ScVWO$_{7}$ (P1) by ML-r2SCAN+rVV10 -> CBM effective mass 2.67 m_e
Sb$_{2}$Te$_{2}$Se (R$\bar{3}$m) by ML-r2SCAN+rVV10 -> CBM effective mass 0.118 m_e
Lu$_{4}$HfBi$_{4}$O$_{14}$ (I$\bar{4}$) by ML-HSE06 with spin-orbit coupling where it matters, over all directions -> CBM effective mass 0.83 m_e
BaCd$_{8}$As$_{6}$ (R$\bar{3}$) by ML-r2SCAN+rVV10 -> CBM effective mass 0.069 m_e
LiEuB$_{3}$O$_{6}$ (P$\bar{1}$) by ML-r²SCAN -> CBM effective mass 0.65 m_e
C$_{2}$H$_{7}$N$_{4}$OBr (P$\bar{1}$) by ML-r2SCAN+rVV10 -> CBM effective mass 5.5 m_e
Sr$_{3}$TeS$_{2}$ (Immm) by ML-r2SCAN+rVV10 -> CBM effective mass 0.40 m_e
MgC2 (I4/mmm) by ML-r²SCAN -> CBM effective mass 0.40 m_e
KSm(MoO4)2·H2O (P21/c) by ML-r²SCAN -> CBM effective mass 6.0 m_e
InGa$_{2}$Cl$_{7}$ (Pna2$_{1}$) by ML-r2SCAN+rVV10 -> CBM effective mass 2.32 m_e
YScV$_{2}$O$_{8}$ (I$\bar{4}$m2) by ML-r²SCAN -> CBM effective mass 1.11 m_e
SrAl$_{6}$GaSb$_{5}$P$_{2}$ (P2$_{1}$/m) by ML-r²SCAN -> CBM effective mass 0.34 m_e